Source of all values: a machine-learned model estimating the named method's output, not calculations or measurements. Some random noise has been added.

Modelling Li on Sn's site next to interstitial Fe in alpha-SnO (P4/nmm) with surrogate hybrid DFT (HSE06), one finds that the E_b (neutral defects, positive if bound) is 0.05 eV.
In the surrogate hybrid DFT (HSE06) description of one manganese atom in an interstitial position added to a vacant site bordered by four Be in substitutional positions in diamond-cubic germanium, the neutral-interstitial binding energy is 2.4 eV.
In this work, the minimum segregation energy (interface minus semiconductor interior, at the most favourable site) for an interface between PdIn and Ge(001) containing an interstitial chlorine atom (remark: an idealized interface) at the surrogate DFT (r2SCAN) level is about -2.7 eV.
With the surrogate hybrid DFT (HSE06) functional, the pair binding energy (neutral defects, isolated defects minus complex) for Cl in an interstitial position adjacent to a Mn substitutional in diamond cubic elemental silicon works out to about 0.6 eV.
If you need the E_bind (positive if bound) for neutral defects for interstitial S next to interstitial Ti in diamond cubic Si (Fd-3m), surrogate hybrid DFT (HSE06) gives about 0.83 eV.
The value we adopt for the surrogate hybrid DFT (HSE06) binding energy for neutral defects (> 0 is attractive) of a Ta_i-V_Ga pair in zinc-blende GaP is about 5.1 eV.
The value we adopt for the surrogate DFT (r2SCAN) interface segregation energy (lowest-energy interface site minus semiconductor bulk site) of the Zr_i defect at the Ta2C/Ge(111) interface (remark: an idealized interface) is -2.07 eV.
Entry for a Si_Ge-Pd_Ge pair in α-Ge: surrogate hybrid DFT (HSE06) binding energy (positive if they attract) (between neutral defects) = 0.3 eV.
Going by surrogate DFT (r2SCAN), the interfacial segregation energy (energy at the preferred interface site, taking the semiconductor interior as zero) for the lithium interstitial in the interfacial region of HfGe/SiGe(001) (remark: an idealized interface) should be about -1.2 eV.
At the surrogate hybrid DFT (HSE06) level, the binding energy of the complex (neutral defects, positive = bound) for the C_Al–Ca_Al complex in wurtzite AlN is 4.5 eV.
As for a Mn_i-Co_Ge pair in α-quartz germanium(IV) oxide, the binding energy Eb (neutral defects, > 0 is attractive) with surrogate hybrid DFT (HSE06) comes out at 5.7 eV.
Result for S_Si-Niᵢ in diamond cubic silicon (No. 227), surrogate hybrid DFT (HSE06) level, binding energy of the complex for neutral pair from neutral constituents (positive means attraction): 0.7 eV.
Based on surrogate r²SCAN+rVV10, the interfacial work of separation (both surfaces relaxed, impurity retained by the one that binds it more strongly) for Os(0001) in contact with ε-TaN-structured TaN(10-11) across an interface containing magnesium at 11.7 atoms per nm² (remark: this method has passed no lab check, and failed one on pairs that react) is estimated at about 3.0 J/m2.
Entry for the PtGa2/SiGe(110) heterointerface hosting the Fe_i defect (remark: an idealized interface): surrogate DFT (r2SCAN) interface segregation energy (referenced to the dopant inside the semiconductor, negative if the best interface site attracts it) = -2.24 eV.
Q: What is the surrogate DFT (r2SCAN) dopant segregation energy (positive if the dopant prefers the semiconductor interior to every interface site) for Re2P on Si(001) with an interstitial iron atom at the interface (remark: an idealized interface)? A: about -3.2 eV.
For a system consisting of one phosphorus atom in place of a host Ge atom at the Ge(001) face beneath a layer of La (remark: an idealized interface), the surrogate DFT (r2SCAN) segregation energy (negative when the best interface site is more stable than a site inside the semiconductor) is -3.03 eV.
For the Al<sub>i</sub>–Cr<sub>i</sub> pair in ceria (ceric oxide) (Fm-3m, no. 225), the binding energy E<sub>b</sub> (neutral defects, energy cost of separating the pair) expected from surrogate hybrid DFT (HSE06) is about 0.9 eV.
